A machine-learned model estimated all of the following values to approximate the stated functional; they are not calculations or measurements. Some random noise has been added.

Surrogate r2SCAN relaxed separation energy per unit area for In(101) in contact with TaN-ended Ta2N(11-21) (ε-Fe2N structure) across an interface containing an amount of Ti equivalent to 1.18 ML (remark: not checked against measurements): about 2.43 J/m2.
Note on the TiN(001)/CaF2(110) (fluorite structure) interface with 2.4 Mn atoms per square nanometre (remark: not checked against measurements): relaxed work of adhesion with surrogate r2SCAN is about 0.64 J/m2.
Within the surrogate r2SCAN approximation, the interfacial work of separation (both surfaces relaxed, impurity retained by the one that binds it more strongly) for a layer of Sn(100) on a substrate of spinel-type ZnAl2O4(001) with 9.2 atoms/nm² of B sandwiched between them (remark: not checked against measurements) takes the value 1.0 J/m2.
In this work, the impurity-modified work of separation for an overlayer of Cd(0001) on FeSi-type RhSi(001) with a sheet density of 3.7e14 N atoms per cm² at the buried interface (remark: not checked against measurements) at the surrogate r2SCAN level is 0.84 J/m2.
According to surrogate r2SCAN+rVV10, the interfacial work of separation for the Nb(110)-on-GaN(10-10) (wurtzite structure) interface carrying 8.4 atoms of C per square nanometre (remark: this method failed its lab check) equals 2.2 J/m2.
Q: What is the surrogate r2SCAN+rVV10 relaxed work of separation (cost per unit area of detaching the film, with the impurity on the more favourable face) for TiN(001) on C-ended ζ-Fe2N-type W2C(110) with 6.3 atoms/nm² of C between them (remark: this method has passed no lab check, and failed one on pairs that react)? A: 1.9 J/m².
Surrogate r2SCAN work of separation for Co-ended FeSi-type CoSi(111) coated with Fe(110), with 4.5 H atoms per square nanometre at the boundary (remark: not checked against measurements): about 4.4 J/m².
Entry for the Rh(001)/rhombohedral trifluoride-type AlF3(10-10) interface after the addition of C at a coverage of 1/3 ML (remark: not checked against measurements): surrogate r2SCAN relaxed adhesion energy (work per area to split the interface, minimized over which surface keeps the impurity) = about 0.0 J/m2.
[surrogate r2SCAN+rVV10] The relaxed work of adhesion for the Cu(001)/ζ-Fe2N-type V2C(111) interface with 9.0e14 N atoms per square centimetre (remark: this method has passed no lab check, and failed one on pairs that react) is about 1.4 J/m².
